Estimates from a network trained on simulations for materials that may not exist.

CsLi2TlCl6 (#8) | ML-r2SCAN+rVV10 | electron effective mass 1.0 m_e
MgNiW2O8 (P1) | ML-r2SCAN+U | electron effective mass 6 m_e
La2TiSb4S12 (Pmn21) | ML-r²SCAN | electron effective mass 2.7 m_e
Li2GeF6 (#12) | ML-r2SCAN+U | electron effective mass 0.8 m_e
FrMgAlF6 (#74) | ML-r²SCAN | electron effective mass 0.5 m_e
RbFr2ZnF5 (Immm) | ML-r²SCAN | electron effective mass 0.4 m_e
HfZr3Ga6GeCl24 (#148) | ML-r2SCAN+rVV10 | electron effective mass 7 m_e
CsNaWOF6 (#15) | ML-r²SCAN | electron effective mass 27 m_e
Li2CdSiTe3Se (P-1) | ML-r2SCAN+rVV10 | electron effective mass 0.6 m_e
Rb3CdZn2F9 (#164) | ML-r²SCAN | electron effective mass 0.5 m_e
Rb8Na12Se5F10 (#124) | ML-r2SCAN+rVV10 | electron effective mass 0.4 m_e
BaNH (#62) | ML-r²SCAN | electron effective mass 0.7 m_e
Sr10Mg5W4MoO30 (#2) | ML-r²SCAN | electron effective mass 2.0 m_e
CsKNp2Br12 (#59) | ML-r2SCAN+rVV10 | electron effective mass 9 m_e
RbCs(BH4)2 (#36) | ML-r²SCAN | electron effective mass 0.8 m_e
Fr2KInF6 (#225) | ML-r²SCAN | electron effective mass 0.5 m_e
Sr3Ca3W4O18 (#13) | ML-r²SCAN | electron effective mass 5 m_e
Ba2ZnSe3 (Pnma) | ML-r2SCAN+rVV10, without spin-orbit coupling, over all directions | electron effective mass 0.4 m_e
γ-NH4I | ML-r2SCAN+rVV10 | electron effective mass 0.3 m_e
Cs9Cu3MoW2S15 (#62) | ML-r2SCAN+rVV10 | electron effective mass 8 m_e
Ba2CuScO4 (#123) | ML-r²SCAN | electron effective mass 1.1 m_e
AgFeSeO4 (Imma) | ML-r2SCAN+U | electron effective mass 8 m_e
Zr8O8(SeO4)(SO4)7 (#5), carriers: electrons | ML-HSE06 with spin-orbit coupling where it matters, over all directions | electron effective mass 8 m_e
Tl3Mn2VF9 (#164) | ML-r2SCAN+U | electron effective mass 0.5 m_e